- ordered Zn0.75Hg0.25Ga2Se2S2 (#5), paired Zn-on-Se and Se-on-Zn antisites, charge: 0: ML-r2SCAN meta-GGA energy to exchange two nearby atoms 3.30 eV
- ScPd2Ga–InGaAs2(110) interface: ML-r2SCAN meta-GGA interface energy 0.42 J/m²
- La13InSi4SnTe2O28 (#7): ML-HSE06 hybrid DFT estimated band gap 2.89 eV
- ordered GaGeSe0.5S0.5 (#2): ML-HSE06 hybrid DFT electronic permittivity 8.7
- Bi(0001) coating on Si2N2O(110) (sinoite structure): ML-r²SCAN+rVV10 (remark: this method failed a lab check) work of separation 0.54 J/m²
- Ir4Ga3Sc3Y10 (#137), neutral scandium vacancy defect, Sc-rich limit: ML-r2SCAN meta-GGA formation energy 1.50 eV
- La6Ga3Bi2P3 (P4mm): ML-r²SCAN+rVV10 shear modulus 33.1 GPa
- Ga6NaRb2S9 (#1): ML-r2SCAN meta-GGA shear modulus 14.1 GPa
- NbCrN–CdS(0001) interface: ML-r2SCAN meta-GGA interface energy -0.51 J/m²
- P-6m2 MoP(0001) on Pmn21 Cu2HgSiS4(010): ML-r²SCAN+rVV10 with HSE06 band edges (remark: this method failed a lab check) electron barrier 0.79 eV
- Sc3Th5 (#123): ML-r²SCAN, quasi-harmonic to first order mean linear thermal expansion at 300 K by r2SCAN 10.4 10⁻⁶/K
- C13H11N (Pc): ML-HSE06 hybrid DFT estimated band gap 3.67 eV